Surrogate-model predictions

formula; space group; case; functional; remark; result
monoclinic InGaZnO₄; P2/m, No. 10; K substitutional on Zn complexed with an In vacancy defect, ordered alloy structure; estimated hybrid DFT (HSE06); shallow levels aren't counted; charge-state transition level (-3/-4) referenced to the VBM 2.14 eV
wurtzite GaN; P63mc; C on N's site next to Hf on Ga's site; estimated hybrid DFT (HSE06); -; pairing energy for Fermi level in the middle of the gap (energy released on pairing) 0.5 eV
CuAu-I ordered InGaAs2; P-4m2; Al on In's site next to interstitial H, an ordered alloy; estimated hybrid DFT (HSE06); -; pairing energy for Al_In× + Hᵢ• ⇌ (Al_In–Hᵢ)• (energy released on pairing) 0.07 eV
baddeleyite-type HfO₂; -; N substitutional on O complexed with an O vacancy defect; ML-hybrid DFT (HSE06); shallow levels aren't counted; charge-state transition level (+1/0) referenced to the VBM 4.04 eV
zinc-blende CdTe; F4̄3m, No. 216; La interstitial migration, triply positive; estimated hybrid DFT (HSE06); -; migration barrier 1.15 eV
bixbyite In₂O₃; -; Na substitutional on In complexed with an interstitial H atom; estimated hybrid DFT (HSE06); -; pairing energy for Fermi level at the conduction band minimum (energy released on pairing) 1.39 eV
NiSi2; Fm-3m; Sb migration by the vacancy mechanism, fluorite-type, on Ni's site, paired with a vacancy of Ni; estimated DFT (r2SCAN); -; migration barrier 3.35 eV
beta-Ga2O3; C2/m; Be on Ga's site next to interstitial O; ML-estimated hybrid DFT (HSE06); shallow levels aren't counted; charge-state transition level (+2/+1) under the CBM 3.65 eV